Surrogate-model predictions

| formula | functional | remark | W_sep [J/m^2] |
|---|---|---|---|
| Na(100) (Im3̄m)/Y₂C(101̄4) (R3̄m) | surrogate r²SCAN+rVV10 | - | 0.7 |
| Fd-3m LuIr2(100) on F-43m BAs(110) | surrogate r²SCAN+rVV10 | this method failed a lab check: work of separation | 2.6 |